La3GaNa4 (Pmmm) by ML-DFT-r2SCAN -> absorption of a small sphere in water (400 to 700 nm) 29.6 μm²/μm³
Fr2CsMg6As9O30 (Pm) by ML-r²SCAN+SOC -> conduction spin splitting coefficient α 0.0692 eV Å
Cu8Sc3Ca (P3m1) by ML-DFT-r2SCAN -> interband ε2 (3 eV) 9.5
CsCu2H3Se2O10 (C2/m) by ML-r²SCAN+U -> mean field temperature 17.5 K
BiPO4 (P21/c) by ML-DFT-r2SCAN -> predicted least direct gap with spin-orbit coupling 3.76 eV
Pd2KSe3 (P63mc) by ML-DFT-r2SCAN -> electron density of states mass 0.91 m_e
GaMgON (C2) by ML-DFT-r2SCAN -> size of hydrostatic d 0.39 pC/N
ReAgS3 (F-43m) by ML-DFT-r2SCAN -> magnetisation 0.010 T
Al2CoBiO6 (P42bc) by ML-r²SCAN+U -> Curie Weiss temperature -62 K
MnNiO3 (R-3), at 300 K by ML-r²SCAN+U -> frequency below which heat is carried (90%) 213 cm-1
MoNbTi2 (Pmmm) by ML-DFT-r2SCAN -> size of the spin polarisation at Fermi level 1.6 %
MgSr2N2 (Cmc21), at a temperature of 300 K by ML-r²SCAN+rVV10 -> tunnelling percent of conductivity 4.9